Estimates, from a fitted model

# ML-estimated fundamental gap [eV]; ML-estimated coefficient of thermal expansion [10⁻⁶ K⁻¹]; ML-estimated formation enthalpy [eV/atom]; ML-estimated bulk modulus [gigapascals]; ML-estimated total thermal conductivity [W/(m K)]
Ni2W3O8, 1.86, 7.5, -1.75, 186, 6.0
Sc$_{0.3}$In$_{1.7}$BP$_{3}$O$_{12}$, 5.39, 9.0, -2.51, 65, 3.21
Rb$_{2}$NaBiCl$_{6}$ (space group Fm$\bar{3}$m), 3.18, 31.2, -1.73, 19.8, 0.52
RbSn$_{0.1}$Hg$_{0.9}$Br$_{3}$ (space group R3m), 2.77, 33.3, -1.20, 17.8, 0.317
EuFe$_{4}$H$_{3}$O$_{12}$, 0.65, 10.1, -1.57, 147, 4.31
NaLu$_{7}$Se$_{11}$ (space group Cmce), 1.98, 10.6, -1.96, 60, 1.57
CsY$_{2}$CuSe$_{4}$, 1.65, 15.7, -1.74, 47.1, 1.18
Ba3V2(SiO4)3, 2.34, 8.8, -3.19, 96, 2.85
BiTeF, 0.70, 20.1, -1.13, 35.5, 1.08
Al0.49Ga2.51Fe, 0.35, 13.4, -0.23, 102, 4.00
CsSn$_{0.52}$Ge$_{0.48}$Br$_{3}$, 1.96, 27.8, -1.32, 16.9, 0.442
K0.9Rb0.1Ti2AlO6, 3.60, 7.6, -3.17, 119, 2.98
Y$_{0.99}$Dy$_{0.01}$VO$_{4}$, 3.78, 4.9, -3.20, 133, 9.4
Na2Fe8O13 (space group P21/c), 1.92, 11.5, -1.74, 152, 5.7
SrVO$_{3}$Br, 2.47, 15.1, -2.69, 58, 2.01
Sn$_{0.02}$TePb$_{0.98}$, 0.27, 20.4, -0.36, 41.2, 1.95
Ti$_{3.94}$Sr$_{0.06}$H$_{4}$ClN$_{2}$, 1.70, 13.7, -1.12, 81, 7.4
HoIn$_{6}$S$_{8}$, 1.33, 13.5, -0.93, 53, 1.55
Li$_{3}$VS$_{8}$, 1.51, 22.7, -0.88, 34.7, 1.74
SeGe$_{2}$Sb$_{2}$S$_{4}$, 1.51, 14.3, -0.33, 32.4, 0.85
KCe2Ag3Te5 (space group Cmcm), 1.12, 18.3, -1.03, 33.7, 0.64
Te$_{2}$SbS$_{2}$I$_{3}$, 1.34, 28.8, -0.12, 15.1, 0.65
La8As2S15, 2.39, 13.6, -2.02, 62, 1.00
Ba$_{1.6}$Sr$_{0.4}$Si, 0.74, 16.3, -0.41, 26.6, 0.75